Estimated by a model fitted to DFT

Formula & Space group & System & Theory & Association energy for (Coᵢ–Cuᵢ)⁰ from Coᵢ⁰ + Cuᵢ⁰ (isolated defects minus complex) [eV] \\
\hline
monoclinic HfO₂ & P2₁/c & Co in an interstitial position adjacent to Cu in an interstitial position (Coᵢ–Cuᵢ) & ML-HSE & 0.69 \\